The following values are all machine-learning estimates of the named functional's results, rather than calculations or measurements. Some random noise has been added.

Next is calcium(111) on titanium nitride (110) with 12.9 magnesium atoms per square nanometre where the two meet (remark: not checked against measurements), where ML-estimated r²SCAN puts the work of separation (relaxed, with the impurity staying on whichever surface gives the lower energy) at 1.2 J/m².
ML-estimated HSE puts the E_b for neutral pair from neutral constituents (energy cost of separating the pair) for a F interstitial defect next to a C substitutional on Al in rhombohedral perovskite AlLaO3 at 5.0 eV.
Based on ML-estimated HSE, the pairing energy (isolated defects minus complex) for neutral pair from neutral constituents for O on Si's site next to interstitial F in zinc-blende SiGe (F-43m, an ordered alloy) is estimated at 1.8 eV.
ML-estimated HSE | a Ge$_{Si}$-Cr$_{Si}$ pair in 4H-SiC (P6$_{3}$mc) | binding energy of the complex (positive = bound) for neutral pair from neutral constituents | 0.35 eV
Property: binding energy E_b (neutral defects, > 0 is attractive); system: the Ta-Zn pair (Ta_Zr–Zn_i) in zircon (ZrSiO4); ML-estimated HSE value: about -0.6 eV.
For the binding energy for a single tungsten adatom paired with a single nitrogen atom replacing S at nearest-neighbour distance in 1L molybdenum disulfide (remark: all defects neutral), the ML-estimated HSE value is about 2.47 eV.
System: molybdenum at an interstitial site located at the germanium(110)/beryllium boundary (remark: an idealized interface); functional: ML-estimated r²SCAN; interface segregation energy: -3.0 eV.
For a single carbon interstitial where iridium meets silicon(111) (remark: an idealized interface), ML-estimated r²SCAN gives the interface segregation energy as about -2.41 eV.
The short answer is that the ML-estimated r²SCAN interface segregation energy (referenced to the dopant inside the semiconductor, negative if the best interface site attracts it) for interstitial platinum at the germanium(111) face beneath a layer of palladium silicide (remark: an idealized interface) is -2.3 eV.
Within ML-estimated HSE, the trap binding energy (last interstitial only, all species neutral, positive if trapped) for an extra hydrogen atom between lattice sites bound to a complex of one vacancy and four Si on adjoining lattice sites in diamond-cubic Ge (Fd-3m) comes to about 1.9 eV.
In ML-estimated r2SCAN+rVV10, the work of separation associated with an overlayer of nickel(111) on TaN-terminated ε-TaN-type tantalum nitride (11-21) with oxygen at an areal density of 2.9 nm^-2 at the buried interface (remark: this method has passed no lab check, and failed one on pairs that react) is about 2.55 J/m².
The ML-estimated HSE result for the binding energy of the first-neighbour pair formed by the lithium adatom and an adsorbed lithium atom in 1L molybdenum ditelluride (remark: all defects neutral) is about 1.3 eV.
ML-estimated r²SCAN impurity-modified work of separation for strontium(111) bonded to tantalum hemicarbide (01-11) with carbon at a dose of 9.3e14 cm^-2 in between (remark: not checked against measurements): 2.3 J/m².
With the ML-estimated r²SCAN functional, the work of separation after relaxation for gold(111) on tantalum disilicide (11-21) with 11.3 atoms of silicon per square nanometre trapped beneath the film (remark: not checked against measurements) works out to 1.71 J/m².
The ML-estimated HSE result for the pair stabilization energy (energy saved by combining two neutral defects into a neutral complex) of calcium at a site normally held by W and calcium on the W sublattice on neighbouring sites in 1L tungsten disulfide is 0.54 eV.
Estimated relaxed interfacial work of separation for an overlayer of Pt3Sn(111) on calcium fluoride (111) with 6.7 atoms of fluorine per square nanometre at the buried interface (remark: not checked against measurements) (ML-estimated r²SCAN): about 0.5 J/m².
Property: binding energy of the complex (neutral pair from neutral constituents, positive = bound); system: a complex of Zr at the Ge position and Cu at an interstitial site in zinc-blende Si0.5Ge0.5 (F-43m, No. 216, compositionally ordered alloy); ML-estimated HSE value: 1.1 eV.
With the ML-estimated r²SCAN functional, the work of separation (relaxed, with the impurity staying on whichever surface gives the lower energy) for copper(001) bonded to ruthenium dioxide (100) with 8.4e14 fluorine atoms per square centimetre in between (remark: not checked against measurements) works out to 1.5 J/m².
